Estimates, from a fitted model

For each compound: ML-estimated thermal conductivity [W/mK]; ML-estimated compression modulus [gigapascals]
GaSe₅SmSr₂, 0.75 46
Sc₁.₁₄Yb₀.₈₆Si₂O₇, 5.1 160
rhombohedral Sc₀.₉₁Yb₀.₀₉BO₃ (R3̄c), 14.2 160
MgS₁₁Ta₂Zn₅, 1.41 56
EuGeS₂, 1.54 44
Cu₀.₁₃₆Co₀.₅₄₄Ag₀.₃InTe₂, 1.37 35
Mg3Al2Ge3O12, 4.30 160
Br₄CoIRb₃, 0.65 14
BiCdLi, 2.51 39
HfMoP, 12.7 210
NiPOs, 13.0 260
Zn0.57Be0.43Se, 6.4 75
P0.99Se0.01, 15.7 23
Ta₂.₀₆Nb₂.₉₄Si₃, 21.6 210
NbOs, 32.3 270
MgZnPHO5, 2.72 90
TaTlI6O19, 1.01 32
Tl9As0.06Bi0.94Te6, 0.440 28
NaNbO₄, 1.78 53
CsEuS₆Ti₂, 0.76 35
trigonal InSi₀.₅Ge₀.₅Te₃ (P3̄), 0.59 31
CsLaSe₂, 1.46 34
Ir6In32O21, 3.90 110
Br₃NaRb₂, 1.19 16
Li₀.₈₄Ag₀.₁₆InSe₂, 2.19 36
Ba₀.₇Sr₀.₃SnO₃, 3.80 170
hexagonal CPZr (P6̄2m), 16.5 160
CdSb₂Sn, 3.41 48
EuMnS₃, 1.54 66
Mg₃Sc₀.₀₄Sb₁.₉₃Te₀.₀₇, 1.44 41
Gd₀.₈Bi₀.₂O₁.₄H₀.₂, 1.43 110
Ba₂MgP₂, 1.22 40